Note: every value here is a machine-learned estimate of the named method's result; none was calculated or measured. Some random noise has been added.

Using surrogate r2SCAN, we find that the segregation energy (minimum dopant energy over interface sites minus its energy within the semiconductor) for the Pd interstitial at the interface of Si(001) with an overlayer of Rh2Ge (Co2Si type) (remark: an idealized interface) is about -1.83 eV.
Applied to Ga at a site normally held by Si located at the Si(001)/HfGe2 boundary (remark: an idealized interface), surrogate r2SCAN gives the interfacial dopant segregation energy as -1.0 eV.
Question: For Be substituting for Si at the plane of contact between RhGe (MnP type) and SiGe(110) (remark: an idealized interface), what is the interfacial dopant segregation energy in surrogate r2SCAN? Answer: -0.4 eV.
Question: For one S atom in place of a host Ge atom at an interface site in the V5Si3 (relaxed from COD 1539602)/Ge(001) stack (remark: an idealized interface), what is the segregation energy in surrogate r2SCAN? Answer: -3.21 eV.
